Properties predicted by machine learning (not simulated directly):

HfN(100)–ZrNCl monolayer interface | ML-r²SCAN+rVV10 | ideal work of separation (unrelaxed): 1.5 J/m2
glassy La0.52W0.35Y0.13O2.02 | ML-r²SCAN+rVV10 (remark: a learned potential made the glass) | tensile modulus: 65 GPa
HfS2 (2L) | ML-r²SCAN+rVV10 (remark: this method failed a lab check) | separation work: 0.27 J/m2
EuSi2/AlGaN2(0001) | ML-r²SCAN with HSE06 band edges (remark: this method failed a lab check) | n-SBH: 0.9 eV
CoAl on F-terminated diamond(001) | ML-r2SCAN | interfacial energy: -2.3 J/m2
C12H14O2S (space group No. 149) | ML-r2SCAN | αV/3 at room temperature: 24 ppm/°C
Zr6Ti2Re (space group No. 148), (11-20) facet | ML-r2SCAN | electron work function: 3.5 eV
Cd17Br32 (space group No. 166), (10-14) facet | ML-r²SCAN+rVV10 | valence band maximum below the vacuum level: 6.4 eV